Crystal & Space group & System & Theory & Work function [eV] \\
\hline
Pt8W & I4/mmm, no. 139 & (411) slab & ML-r²SCAN & 5.37 \\